Calculated results with some random noise added

monoclinic HfO2, substitutional La on the Hf site as a nearest neighbour of Mg substituting for Hf by approximate HSE06 (remark: the host may rearrange around La_Hf–Mg_Hf(-1)) -> ε(-1/-3) above the valence band maximum 2.23 eV
4H-SiC, As on Si's site next to C on Si's site by approximate HSE06 -> binding energy of the neutral pair 0.46 eV